Surrogate-model predictions

| formula | theory | remark | W$_{sep}$ [J/m²] |
|---|---|---|---|
| interface between NiAl(110) and PdSi(011) | ML-estimated r²SCAN+rVV10 | this method has passed no lab check, and failed one on pairs that react | 2.49 |